ML-r2SCAN predicts that crystalline HfTi on amorphous HfSiO4 with 2 O/nm² between them (remark: a learned potential made the glass; this method failed a lab check) has a metal gate effective work function of 3.89 eV.
ML-r2SCAN predicts that amorphous Sn63Te34In3 oxide (remark: a learned potential made the glass) has a zero-frequency dielectric constant of 15.6.
ML-r²SCAN, quasi-harmonic to first order predicts that Sr2In3N2 [Immm] has a mean linear thermal expansion coefficient at room temperature from r2SCAN of 15.6 ×10⁻⁶ K⁻¹.
an ML model of the study of a defect (r²SCAN+rVV10, against HSE06's band edges) gives F on O's site in Cs3NdO3 [C2/m] (remark: further charges may be stable) a ΔEf of the defect at midgap under optimal growth conditions for its formation of -0.32 eV.
an ML model of a dielectric-dependent hybrid + spin-orbit coupling predicts that a β-Al₁.₂₅Ga₀.₇₅O₃/β-Al₀.₇₅In₀.₅Ga₀.₇₅O₃ heterostructure on β-Al₀.₅Ga₁.₅O₃(010) (remark: this method failed a lab check) has a band offset CBM(β-Al₀.₇₅In₀.₅Ga₀.₇₅O₃) − CBM(β-Al₁.₂₅Ga₀.₇₅O₃) of -1.45 eV.
ML-r²SCAN with HSE06 band edges gives Bi on Se's site in RuPSe [P21/c] (in the growth that favours it most) (remark: further charges may be stable) a formation energy with the Fermi level at midgap of 1.77 eV.
an ML model of the study of a defect (r²SCAN, against HSE06's band edges) gives a Cl interstitial in germanium oxide [I4₁/amd] (remark: further charges may be stable) a ΔEf of the defect at midgap under optimal growth conditions for its formation of 7.08 eV.
ML-r²SCAN+U predicts that Cs₂VO₈P₂ [Pnma] has a mh* of 21.0 m₀.
ML-r2SCAN predicts that a-SiO₂/(Lu,Yb)Ox/a-HfO₂ (Lu:Yb = 50:50 in the interlayer) (remark: a learned potential made the glass; this method failed a lab check; the HfO2 is largely crystalline) has a gate threshold voltage shift of -0.262 V.
ML-r2SCAN predicts that a (001) slab of InSb₃S₆ [P2₁/m] has an IP of 6.03 eV.
ML-r²SCAN+rVV10 gives the TmAu(110)/Mo₃Ga(100) interface (remark: this method failed a lab check) a work of separation (WoS) of 3.14 J/m².
ML-r²SCAN+rVV10 gives C₁₄H₂₆V₂O₈ [C2] a mh* of 11.6 m₀.
ML-PBEsol gives Li8LuScMn4Te13 [P4mm] a compression modulus of 34.4 GPa.
ML-r²SCAN+rVV10 predicts that InGeSe glass (atomic ratio In:Ge:Se = 18:60:22) (remark: a learned potential made the glass) has an elastic modulus of 58 GPa.
ML-r2SCAN gives a (111) slab of Pb₂Li₂S₃ [C2/m] a γ_surf of 0.25 J/m².
ML-r²SCAN+rVV10 predicts that amorphous Nb50Ti37Mo7Sc6 oxide (remark: a learned potential made the glass) has an elastic modulus of 86 GPa.